Estimated by a model fitted to DFT

crystal  method  remark  W_sep [J m-2]
monoclinic Nb2Se3(10-1)/tetragonal tungsten monoboride (001)  ML-predicted r²SCAN+rVV10  -  1.06
hexagonal ruthenium(10-10)/TiSi2-type RuAl2(101)  ML-predicted r²SCAN+rVV10  this method failed a lab check: work of separation  4.5
C40-structured vanadium disilicide (11−21) covered by titanium aluminide (101)  ML-predicted r²SCAN+rVV10  this method has passed no lab check, and failed one on pairs that react  3.53
cubic CoGa(110)/stannite Cu2CdSnTe4(001)  ML-predicted r²SCAN+rVV10  this method failed a lab check: work of separation  1.29
orthorhombic nickel germanide (101)/tantalum nitride (11-20) [P-6m2]  ML-predicted r²SCAN+rVV10  -  3.21
tetragonal Hf3Si2(100)/rock-salt mercury polonide (100)  ML-predicted r²SCAN+rVV10  -  2.27
orthorhombic iron carbide (010)/rosiaite-type lead metaantimonate (11-20)  ML-predicted r²SCAN+rVV10  this method failed a lab check: work of separation  3.12
tetragonal NbPd3(001)/cubic Sc3InN(100)  ML-predicted r²SCAN+rVV10  -  3.56
fcc cobalt(100)/wurtz-stannite copper zinc silicon sulfide (010)  ML-predicted r²SCAN+rVV10  this method failed a lab check: work of separation  1.39
tetragonal titanium hydride (101)/trigonal tantalum hemicarbide (0001)  ML-predicted r²SCAN+rVV10  -  4.45
hexagonal titanium(10-10)/cubic sodium selenide (111)  ML-predicted r²SCAN+rVV10  this method failed a lab check: work of separation  0.94
monoclinic zinc metavanadate (001)/cubic potassium chloride (100)  ML-predicted r²SCAN+rVV10  -  0.28
c-BN(111)B/α-Cr2O3(0001)  ML-predicted r²SCAN+rVV10  -  4.72
cubic cobalt aluminide (110)/cubic NiMnSb(111)  ML-predicted r²SCAN+rVV10  -  3.41
cubic YIr2(100)/tetragonal tungsten trioxide (001)  ML-predicted r²SCAN+rVV10  this method failed a lab check: work of separation  2.76
rock-salt lithium fluoride (100)/rhombohedral KNdS2(10-14)  ML-predicted r²SCAN+rVV10  -  0.4
β-YF3-structured yttrium fluoride (010) covered by osmium(0001)  ML-predicted r²SCAN+rVV10  this method failed a lab check: a work of adhesion's change between two substrates  0.44
cubic FeNi3(111)/α2-Ti3Al(0001)  ML-predicted r²SCAN+rVV10  -  4.87
F-43m AlP(100) on Cmc21 Y3GaO6(110)  ML-predicted r²SCAN+rVV10  -  1.57
C49 zirconium disilicide (001)/cubic Cu3Au(100)  ML-predicted r²SCAN+rVV10  -  3.14
fcc aluminum(110)/hexagonal Ta2GaC(0001)  ML-predicted r²SCAN+rVV10  -  3.88
K2NiF4-structured strontium orthotitanate (001) covered by tin(100)  ML-predicted r²SCAN+rVV10  this method failed a lab check: a work of adhesion's change between two substrates  0.66
tetragonal tantalum tetratelluride (110)/anti-ThCr2Si2-type Gd2BiO2(101)  ML-predicted r²SCAN+rVV10  -  0.69
orthorhombic diniobium carbide (100)/hexagonal cobalt(0001)  ML-predicted r²SCAN+rVV10  -  3.27